Neural-network predictions:

Formula  Space group  Theory  Predicted bandgap energy [eV]
Nb2 Pt1 Ru1  P4/mmm  ML-r2SCAN  0.00
Sc8N7  Fm-3m  ML-r2SCAN  0.00